Estimates, from a fitted model

For each compound: ML-estimated lattice thermal conductivity [W/m·K]; ML-estimated modulus of compression [GPa]
ScCo2P2Ir: 6.3, 204
Ca2.38Lu1.62Bi3: 1.8, 45.1
Nd0.8245Li0.0255Ru4Te12: 2.2, 78
HoSc2Cr: 6.3, 61
Sr0.94Fe4Sb11.98P0.1: 1.7, 89
Zn2PbSb2: 1.5, 47.1
Ga6PdRu: 1.6, 102
Sr0.94Ni0.02Fe3.98Sb12.08: 1.7, 89
NbCoGe: 14, 204
CdAg2GeTe4: 0.66, 42.2
LaAgSn2: 1.7, 66
TaAuGa: 4.1, 178
La2Mn3P7Au9: 1.6, 104
Sr0.94Co3FeSb12.07: 1.8, 88
SmTi2C2: 19, 138
Ba0.2Sr0.8Cu1.75P2: 2.2, 70
RuGe0.15Sb2Te0.85: 1.3, 81
GeCrO3 [R-3]: 18, 120
Cs2Co3Se4: 1.6, 24.0
Ag6SbP: 0.52, 79
Na3DyBi2: 1.2, 33.1
Ag0.006Cu0.004Bi2S3: 1.0, 37.0
RbHoSiO4: 2.4, 88
Ba0.92Fe4Sb11.94Si0.1: 1.8, 91
LaCuAs2: 3.9, 86
OsIn3: 2.4, 91
Cr3Bi2S2: 2.2, 56
Ta0.0516Nb0.8084NiSe: 3.1, 119
Ca3Sb3In: 1.1, 39.2
Yb0.94Fe4Sb11.82N0.25: 1.2, 91
AgSe [I4/mcm]: 0.58, 40.4
Bi2PtI [C2/m]: 1.0, 52